Rough figures, taken from calculations and perturbed at random

HfO2 in Pca21, first-neighbour pair formed by the Al_Hf substitutional defect and the Ti-on-Hf substitution by approximate HSE06 → binding energy (positive if they attract) (Al_Hf(-1) + Ti_Hf(0) → Al_Hf–Ti_Hf(-1)) -0.01 eV
4H-SiC, nearest-neighbor pair of a hydrogen atom at an interstitial site and an As_Si substitution by approximate HSE06 → binding energy at E_F = the valence band's top -0.63 eV